About these data: all values are estimated by a machine-learned model of the named method and are neither calculated nor measured. Some random noise has been added.

With the ML-r²SCAN functional, the solute segregation energy (energy with the dopant at its preferred interface site less that with it in the semiconductor) for the Ca5Si3 (relaxed from COD 1525743)/Ge(111) interface with an interstitial Al atom (remark: an idealized interface) works out to -2.5 eV.
ML-HSE06 predicts the pair binding energy (positive = bound) for neutral defects for the complex formed by a substitutional Cr impurity and an interstitial Ta atom (Cr_Si–Ta_i) in Si (silicon) to be about 2.8 eV.
For a system consisting of Cr on Cu's site next to interstitial Al in Cu2O (Pn-3m), the ML-HSE06 E$_{b}$ (neutral defects, energy cost of separating the pair) is 1.6 eV.
For the segregation energy of an extra S atom between lattice sites at the interface between Yb3Ge5 (AlB2 type with ordered vacancies) and SiGe(001) (remark: an idealized interface), ML-r²SCAN yields -5.30 eV.
For Sn on Al's site next to Te on O's site in theta-Al2O3 (C2/m), we find the ML-HSE06 pair binding energy for neutral defects (> 0 is attractive) to be -0.42 eV.
Evaluating the relaxed work of adhesion for an interface holding 11.8 atoms/nm² of O between Hf(0001) and Hf-ended HfB2(0001) (remark: not checked against measurements) with ML-r²SCAN gives about 2.26 J m-2.
Property: binding energy (positive if they attract) (between neutral defects); system: Ca on a lattice site paired with Cl on a lattice site (Ca_{Si}–Cl_{Si}) in diamond cubic silicon (#227); ML-HSE06 value: 3.64 eV.
As for a nearest-neighbor Cr_i–Te_O pair in sinoite (Si2N2O), the binding energy (positive if they attract) (between neutral defects) with ML-HSE06 comes out at about -0.02 eV.
For a system consisting of Li(110) on B-ended TiB2(0001) with B at a coverage of 1.11 ML where the two meet (remark: this method has passed no lab check, and failed one on pairs that react), the ML-r²SCAN+rVV10 relaxed separation work (lower of the values for leaving the impurity on the film or on the substrate) is 3.11 J m-2.
Checked the ML-HSE06 binding energy (positive if they attract) (between neutral defects) for a pair made of carbon at an interstitial site and oxygen-site selenium in quartz-type GeO2 and got -0.1 eV.
For the complex formed when one S atom in an interstitial position joins a monovacancy with two As substituted in its first shell in α-germanium, the interstitial binding energy (relative to the existing neutral cluster and a distant neutral interstitial, positive if bound) at the ML-HSE06 level of theory is 2.8 eV.
